ordered Hg₀.₂₅Cd₀.₇₅Te (P-4m2, #115), Li dopant on a Cd site (Li_Cd), in the growth environment that most promotes this defect by ML-r2SCAN+rVV10 with HSE06 band edges (remark: further charges may be stable) => formation energy for EF in the middle of the band gap 0.24 eV
Al₄GeTe (P4/nmm, #129) by ML-r2SCAN+rVV10 => modulus of rigidity 25.2 GPa
CdZn₃MgAs₆ (P2₁, #4), absolute temperature 300 K by ML-r2SCAN+rVV10 => lattice thermal conductivity κ_pure of isotopically pure material 2.52 W/m-K
CrO₃ (P2₁/m, #11), (201) facet by ML-r2SCAN+rVV10 => valence band maximum below the vacuum level 8.73 eV
monolayer WSSe (Se side down) on Al(110) by ML-r2SCAN+rVV10 with HSE06 band edges (remark: this method failed a lab check) => Schottky barrier to the conduction band 0.69 eV
MnSrIO₆ (P312, #149) by ML-r2SCAN => electron effective mass m* 4.4 m_e
a-HfSiAlON (24.9 at.% Hf, 7.9 at.% Si, 6.7 at.% Al, 30.3 at.% O and 30.3 at.% N) by ML-r2SCAN+rVV10 (remark: a learned potential made the glass) => formation energy per atom (E_form) -2.47 eV atom⁻¹
Ca3TeO6 (P21/c), Ca migration by the vacancy mechanism, charge: 2, path: the easiest by ML-HSE06 on a learned potential's paths => diffusion barrier 1.24 eV
Cr₂FeMnO₆ (P1, #1) by ML-r2SCAN+U => electron effective mass m* 6.5 m_e
Pt(111) bonded to La-ended X1 oxyorthosilicate-type La₂SiO₅(010) by ML-r2SCAN+rVV10 (remark: this method failed a lab check) => ideal work of separation 1.07 J/m^2
CoAl(110) bonded to fluorite-type SrF₂(110) by ML-r2SCAN+rVV10 with HSE06 band edges => Schottky barrier to the conduction band 3.42 eV
ordered CdTe₀.₈₇₅S₀.₁₂₅ (F-43m, #216), (100) facet, from the bulk band edges by ML-HSE06 => valence band maximum below the vacuum level 5.59 eV